Properties predicted by machine learning for real and hypothetical materials (not first-principles results).

We ran ML-r2SCAN with HSE06 band edges on the AlGaAs2 (001)–Zr6FeAl2 interface (remark: this method failed a lab check) and found that its Schottky barrier to the conduction band is 0.69 eV.
We ran ML-PBEsol + SOC on HfMoAl intermetallic (Imma) and found that its bulk resistivity at room temperature is 33.7 μΩ cm.
We ran ML-r2SCAN on the (20-1) surface of LiAu2(TeO4)2(OH)2 (C2/m) (from the bulk band edges) and found that its IP is 7.50 eV.
We ran ML-r2SCAN+rVV10 with HSE06 band edges on Re (0001)/monolayer MoTe2 (remark: this method failed a lab check) and found that its Schottky barrier to the conduction band is 0.60 eV.
When As3 Au4 In1 Zn2 (Pmmn) is calculated with ML-r2SCAN, the plasma frequency is 3.87 eV.
We ran ML-HSE06 on an aluminum-on-silicon substitution (Al_Si) in In2 P4 Si1 Zn1 (Pc) (remark: further charges may be stable) and found that its transition level ε(-1/0) measured from the VBM is 0.05 eV.
We ran ML-r2SCAN+rVV10 on P42/mnm GeO2(110) on R-3m SrGeN2(01-12), fit 2 (remark: this method failed a lab check) and found that its work of separation per unit area is 1.17 J m⁻².
When the titanium vanadium nitride Ti3V4N8 (P63/mmc) is calculated with ML-r2SCAN, from the Fermi surface, the average unscreened plasma frequency is 1.40 eV.
We ran ML-r2SCAN on BaAl2SO6 (C2/c) and found that its ion-clamped dielectric constant is 2.77.
When Ni with Ge in solid solution (450 K) is calculated with ML-r2SCAN, the intergranular segregation free energy is -0.39 eV.
We ran ML-r2SCAN on the indium bismuth telluride InBi2Te4 (R-3m) and found that its bulk resistivity at room temperature is 189 μΩ cm.
When K8 O26 P3 Sb3 V2 Zr1 (Pm) is calculated with ML-r2SCAN, the CBM effective mass is 4.2 m0.
We ran ML-r2SCAN with HSE06 band edges on a magnesium-on-indium substitution (Mg_In) in indium aluminum nitride InAl3N4 (I-42m) (Δμ at the growth limit of lowest defect ΔHf) (remark: further charges may be stable) and found that its formation energy ΔEf with the Fermi level at the center of the bandgap is 0.63 eV.
When PtTe2/monolayer h-BN is calculated with ML-r2SCAN+rVV10, the work per unit area to rigidly separate the interface is 0.25 J m⁻².
When the yttrium cadmium platinum germanide Y2CdPt3Ge (P-3m1) is calculated with ML-PBEsol, the B0 is 127 GPa.
When amorphous Sn76Pt24 oxide is calculated with ML-r2SCAN+rVV10 (remark: a learned potential made the glass), the ΔE_form is -1.66 eV atom⁻¹.
We ran ML-r2SCAN on the zinc iridium sulfide ZnIr5S8 (F-43m) (remark: without LO-TO splitting) and found that its highest phonon wavenumber at q = 0 (without LO–TO splitting) is 418 cm⁻¹.
When amorphous As86Ta14 oxide is calculated with ML-r2SCAN (remark: a learned potential made the glass), the energy of formation per atom is -1.97 eV atom⁻¹.
When monolayer SnO on Fe(100) is calculated with ML-r2SCAN+rVV10 with HSE06 band edges (remark: this method failed a lab check), the Schottky barrier to the conduction band is 1.83 eV.
When Al6 As3 B15 In1 (P312) is calculated with ML-r2SCAN, the predicted electronic band gap is 0.00 eV.
When amorphous Zn62Sn29Mn9 oxide is calculated with ML-r2SCAN+rVV10 (remark: a learned potential made the glass), the mass density ρm is 5.92 g/cm3.
When Pm-3m RuAl(110) on Fm-3m ScS(100) is calculated with ML-r2SCAN+rVV10 (remark: this method failed a lab check), the work of separation per unit area is 2.32 J m⁻².
When NaAgZn4Sc2O8 (P-3m1) is calculated with ML-r2SCAN, quasi-harmonic to first order, the mean linear thermal expansion coefficient at 300 K from r2SCAN is 7.1 ×10⁻⁶ K⁻¹.
We ran ML-r2SCAN on amorphous Ni-Co-P-B (35 at.% Co, 21 at.% P and 9 at.% B, balance Ni) (remark: a learned potential made the glass) and found that its ΔE_form is -0.21 eV atom⁻¹.
When C24H22FeN4O2 (P-1) is calculated with ML-r2SCAN+rVV10, the hole effective mass mh* is 25.3 m0.
When a Cd (0001)/ZrO2 (110) (polar orthorhombic hafnia structure) stack is calculated with ML-r2SCAN+rVV10 with HSE06 band edges, the Schottky barrier to the conduction band is 1.93 eV.
When amorphous Zn75Al9In8Sn8 oxide is calculated with ML-r2SCAN+rVV10 (remark: a learned potential made the glass), the ΔE_form is -1.76 eV atom⁻¹.
We ran ML-HSE06 on the lanthanum gallium oxide La3GaO6 (Cmc21) and found that its ion-clamped dielectric constant is 3.78.
We ran ML-r2SCAN with hybrid band edges on Ti0.6Ga0.4O1.8 deposited on 4H-SiC (remark: a learned potential made the glass; this method failed a lab check) and found that its ΔEc (Ti0.6Ga0.4O1.8 relative to 4H-SiC) is -0.07 eV.
We ran ML-r2SCAN+rVV10 on SrAgBiSb (P4mm) and found that its ΔEf is -0.55 eV atom⁻¹.
When W(110) on MoO3(100) (molybdite structure) is calculated with ML-r2SCAN+rVV10 with HSE06 band edges, the Schottky barrier to the conduction band is 0.35 eV.
When Bi (01-12) [R-3m] deposited on SrCaSn (100) [Pnma] is calculated with ML-r2SCAN+rVV10 (remark: this method failed a lab check), the work of separation per unit area is 0.91 J m⁻².